Surrogate-model predictions for possibly hypothetical materials (not first-principles results).

With ML-r2SCAN+rVV10, we obtain for a-Si0.65Mg0.35O0.676N0.649 (remark: a learned potential made the glass) a mass per unit volume of 2.86 g/cm3.